Mg3N2 in Ia-3, at 300 K | ML-DFT (r2SCAN) | lattice thermal conductivity κ_pure of isotopically pure material: 15.7 W/m-K
Fe4Sr3O9 in P-1, #2 | ML-DFT (r2SCAN) | average lattice thermal conductivity κ_L at 300 K without isotope scattering (Boltzmann transport equation, r2SCAN): 1.90 W/m-K
TiLa2O5 in I4/m, #87, 300 K | ML-DFT (r2SCAN) | lattice thermal conductivity κ_pure of isotopically pure material: 4.0 W/m-K
Zn2SbI in I-42d, #122 | ML-r²SCAN+rVV10 | average lattice thermal conductivity κ_L at 300 K without isotope scattering (Boltzmann transport equation, r2SCAN): 0.92 W/m-K
Al2MgSe4 in P42_12, #90 | ML-DFT (r2SCAN) | average lattice thermal conductivity κ_L at 300 K without isotope scattering (Boltzmann transport equation, r2SCAN): 7.2 W/m-K
TiBi3Ag3S8 in R-3m, #166 | ML-DFT (r2SCAN) | average lattice thermal conductivity κ_L at 300 K without isotope scattering (Boltzmann transport equation, r2SCAN): 0.71 W/m-K
Mg2SeS in I-42d, #122, 300 K | ML-DFT (r2SCAN) | lattice thermal conductivity κ_pure of isotopically pure material: 15.5 W/m-K
CaFeO2Cl in C2/m, at 300 K | ML-r²SCAN+U | lattice thermal conductivity κ_pure of isotopically pure material: 5.2 W/m-K
RbKAu2S2 in Amm2, at 300 K | ML-r²SCAN+rVV10 | lattice thermal conductivity κ_pure of isotopically pure material: 0.81 W/m-K
TiNBr in Pmmn, at 300 K | ML-r²SCAN+rVV10 | lattice thermal conductivity κ_pure of isotopically pure material: 10.3 W/m-K
Ca2SrO3 in Fddd, #70, 300 K | ML-DFT (r2SCAN) | lattice thermal conductivity κ_pure of isotopically pure material: 7.7 W/m-K
K6SrMg2W2SO15 in R-3, at 300 K | ML-DFT (r2SCAN) | lattice thermal conductivity κ_pure of isotopically pure material: 1.90 W/m-K
BaBeSiSe4 in Ama2 | ML-r²SCAN+rVV10 | average lattice thermal conductivity κ_L at 300 K without isotope scattering (Boltzmann transport equation, r2SCAN): 2.46 W/m-K
Y2(SeO4)3 in Amm2 | ML-DFT (r2SCAN) | average lattice thermal conductivity κ_L at 300 K without isotope scattering (Boltzmann transport equation, r2SCAN): 0.97 W/m-K
NaKS in Pnma, #62, 300 K | ML-DFT (r2SCAN) | lattice thermal conductivity κ_pure of isotopically pure material: 2.02 W/m-K
TaAlCa2O6 in P2_1/m, #11, temperature: 300 | ML-DFT (r2SCAN) | average lattice thermal conductivity κ_L at 300 K without isotope scattering (Boltzmann transport equation, r2SCAN): 5.7 W/m-K
Mg2InPN4 in Pmn21, at 300 K | ML-DFT (r2SCAN) | lattice thermal conductivity κ_pure of isotopically pure material: 32.0 W/m-K
MgRbCsBr4 in P2_1/m, #11 | ML-r²SCAN+rVV10 | average lattice thermal conductivity κ_L at 300 K without isotope scattering (Boltzmann transport equation, r2SCAN): 0.311 W/m-K
WSr2O4S in Pbcm, #57, 300 K | ML-DFT (r2SCAN) | lattice thermal conductivity κ_pure of isotopically pure material: 2.51 W/m-K
Sr2CuAl2O6 in Pbam, #55, 300 K | ML-DFT (r2SCAN) | lattice thermal conductivity κ_pure of isotopically pure material: 4.3 W/m-K
CaMnN2 in P21/c, at 300 K | ML-DFT (r2SCAN) | lattice thermal conductivity κ_pure of isotopically pure material: 3.9 W/m-K
AgCe3GeTe7 in P6_3, #173, 300 K | ML-r²SCAN+rVV10 | lattice thermal conductivity κ_pure of isotopically pure material: 0.86 W/m-K
Cr3NaSe3 in P6_3/m, #176 | ML-DFT (r2SCAN) | average lattice thermal conductivity κ_L at 300 K without isotope scattering (Boltzmann transport equation, r2SCAN): 1.72 W/m-K
CoZn4S5 in P3m1, #156, 300 K | ML-DFT (r2SCAN) | lattice thermal conductivity κ_pure of isotopically pure material: 27.0 W/m-K
HgSnAgMg3BS8 in I-4, #82, 300 K | ML-DFT (r2SCAN) | lattice thermal conductivity κ_pure of isotopically pure material: 1.34 W/m-K
Ag4GaZn3MgB3Te12 in Pm, #6 | ML-r²SCAN+rVV10 | average lattice thermal conductivity κ_L at 300 K without isotope scattering (Boltzmann transport equation, r2SCAN): 1.04 W/m-K
V4Ag2BaO12 in P4/nbm, #125, 300 K | ML-DFT (r2SCAN) | lattice thermal conductivity κ_pure of isotopically pure material: 1.23 W/m-K
Sr4Ga3SbRhO12 in P-1, #2, 300 K | ML-DFT (r2SCAN) | lattice thermal conductivity κ_pure of isotopically pure material: 2.74 W/m-K
AlNa3Sb2 in Ibam, #72, 300 K | ML-DFT (r2SCAN) | lattice thermal conductivity κ_pure of isotopically pure material: 0.89 W/m-K
TaHfGa2N5 in Cmmm, #65 | ML-DFT (r2SCAN) | average lattice thermal conductivity κ_L at 300 K without isotope scattering (Boltzmann transport equation, r2SCAN): 12.0 W/m-K
Ge11S14 in Amm2, #38, temperature: 300 | ML-DFT (r2SCAN) | average lattice thermal conductivity κ_L at 300 K without isotope scattering (Boltzmann transport equation, r2SCAN): 1.88 W/m-K
Mn3Sr4O9 in P321, #150, 300 K | ML-DFT (r2SCAN) | lattice thermal conductivity κ_pure of isotopically pure material: 2.42 W/m-K